Predictions of a model fitted to DFT for real and hypothetical materials (not simulated directly):

We ran ML-r²SCAN on calcium tin oxide (P21/c, No. 14) and found that its atomic volume is 13 Å^3/atom.
When H37C30N3Cl2O5 (R3c, No. 161) is calculated with ML-r²SCAN+rVV10, the atomic volume is 9.2 Å^3/atom.